Output of a DFT surrogate for materials that may not exist (not calculations)

Sb (antimony) [R3̄m], dilute limit of Ru doping by ML-r2SCAN+rVV10 → solution enthalpy referenced to the pure solute element 1.32 eV
amorphous Se₀.₅₅Si₀.₁₈As₀.₁₄Ge₀.₁₃ by ML-r2SCAN with HSE06's shift (remark: a learned potential made the glass; this method failed a lab check) → predicted Tauc bandgap Eg 1.71 eV
3R-La₂Ni₇ by ML-r2SCAN, quasi-harmonic to first order → average linear CTE at 300 K (r2SCAN) 12.3 ppm/°C
amorphous Co₀.₄₁H₀.₃N₀.₂₉ (density 2.495 g/cm³) by ML-r2SCAN+rVV10 (remark: a learned potential made the glass) → formation energy E_f 0.15 eV/atom
GaPSb (Sb content 43.75%)/In₀.₂₅Ga₀.₇₅As₀.₂₅P₀.₇₅ heterojunction, (001) orientation, at the in-plane lattice constant of InAs by ML-HSE06 + SOC (remark: this method failed a lab check) → valence band offset of GaP₀.₅₆₂₅Sb₀.₄₃₇₅ with respect to In₀.₂₅Ga₀.₇₅As₀.₂₅P₀.₇₅ 0.27 eV
Li₂CuO₂ (lithium cuprate) [Immm], (010) face by an ML model of the study of adsorption in HSE06 (starting from r2SCAN+rVV10's structures) → E_ads(O) from HSE06 3.08 eV
CuMg2AlSe4 [I-42m], Mg on Al's site, in the growth that favours it most by ML-r2SCAN with HSE06 band edges (remark: further charges may be stable) → defect formation energy at mid-gap 0.19 eV
amorphous S₀.₆₂As₀.₂Ge₀.₁₈ by ML-DFT (r2SCAN) (remark: a learned potential made the glass) → zero-frequency dielectric constant 6.99
BiO (bismuth monoxide) [Cm] by ML-r2SCAN+rVV10 → E_f -1.01 eV/atom
Na(110) on YAlO₃(100) by ML-r2SCAN+rVV10 with HSE06 band edges → Schottky barrier height for electrons 2.27 eV
Zr [P63/mmc], dilute Cu solute by ML-DFT (r2SCAN) → solution enthalpy referenced to the pure solute element 0.58 eV
CoTi(PO₄)₂ [P1] by ML-HSE06, on the structure from r2SCAN+U → electronic dielectric constant 3.36
phosphorus in titanium at 750 K by ML-DFT (r2SCAN) → free energy of grain boundary segregation -0.66 eV
largely disordered LaZr–ZrO₂ interface, interfacial oxygen 7 nm⁻² by ML-DFT (r2SCAN) (remark: a learned potential made the glass) → unrelaxed W_sep 3.91 J m-2
amorphous Sb₀.₄₃Se₀.₃Nb₀.₂₇ by ML-r2SCAN with HSE06's shift (remark: a learned potential made the glass; this method failed a lab check) → predicted Tauc bandgap Eg 1.26 eV
Ga₂TiF₈ [P4₁2₁2] by ML-r2SCAN+U and HSE06 → ε(0) 9.7
P4/nmm Ta2Se(001) on R-3m Ba2NF(10-14) by ML-r2SCAN+rVV10 with HSE06 band edges (remark: this method failed a lab check) → Schottky barrier height for electrons 1.19 eV
Tl6HgSb2Se7 [P-1] by ML-hybrid DFT (HSE06) → predicted bandgap 1.38 eV
monolayer BiOBr on Al(110) by ML-r2SCAN+rVV10 → unrelaxed work of adhesion 0.31 J m-2
PbY₂ZrO₆ [Pmm2] by ML-DFT (r2SCAN) → r2SCAN electronic dielectric constant 4.78
amorphous Si68In19Ti13 oxide by ML-r2SCAN+rVV10 (remark: a learned potential made the glass) → volumetric mass density 3.12 g/cm³
CaNaSF [P4/nmm], vacancy on the sulfur sublattice, in the growth that favours it most by ML-r2SCAN with HSE06 band edges (remark: further charges may be stable) → defect formation energy at mid-gap 0.03 eV
CrCo3 [P63/mmc], (20-23) surface by ML-DFT (r2SCAN) → electron work function 4.53 eV
Na₃BP₂O₈ [C2/c], phosphorus vacancy diffusion, ion charge: 2, path: the easiest by ML-HSE06 on a learned potential's paths → Em 1.71 eV